Machine-learning estimates, not calculations

surrogate r2SCAN+rVV10 predicts that a film of P-6m2 WC (10-10) on P-3m1 CaCd2As2 (10-11) (remark: this method failed a lab check: work of separation) has a work of separation W_sep of 1.3 J/m2. surrogate r2SCAN+rVV10 predicts that Pnma Ru2Si(001) on R-3c CaCO3(10-14) (remark: this method failed a lab check: work of separation) has a work of separation W_sep of 0.9 J/m2. surrogate r2SCAN+rVV10 predicts that a film of Pm-3m Ca3PN (100) on F-43m InSb (100) has a work of separation W_sep of 1.2 J/m2. surrogate r2SCAN+rVV10 gives a film of Cmcm HfGe2 (021) on P6/mmm LaGa2 (0001) a work of separation W_sep of 2.5 J/m2. surrogate r2SCAN+rVV10 predicts that a film of Fd-3m Ti2C (100) on P-6m2 NbN (10-10) has a work of separation W_sep of 2.7 J/m2. surrogate r2SCAN+rVV10 predicts that a film of I4/mcm W2B (211) on Fm-3m TbAs (100) has a work of separation W_sep of 2.6 J/m2. surrogate r2SCAN+rVV10 gives the B-terminated ZrB2 (0001)–Ce (001) interface (remark: this method has passed no lab check, and failed one on pairs that react) a work of separation W_sep of 5.2 J/m2. surrogate r2SCAN+rVV10 gives a film of Pnma Ni2Si (001) on Fm-3m Na2O (111) (remark: this method failed a lab check: work of separation) a work of separation W_sep of 1.1 J/m2. surrogate r2SCAN+rVV10 gives a film of Pm-3m ErMg (111) on Fm-3m TaC (100) a work of separation W_sep of 2.5 J/m2. surrogate r2SCAN+rVV10 predicts that Sb(0001) on C-ended Ti3AlC(001) (antiperovskite structure) (remark: this method has passed no lab check, and failed one on pairs that react) has a work of separation W_sep of 1.2 J/m2. surrogate r2SCAN+rVV10 gives Fd-3m Ge(110) on Pnnm FeP2(010) a work of separation W_sep of 1.7 J/m2. surrogate r2SCAN+rVV10 predicts that a film of Fm-3m Tl2PtCl6 (110) on Pm-3m BaSnO3 (110) has a work of separation W_sep of 0.4 J/m2.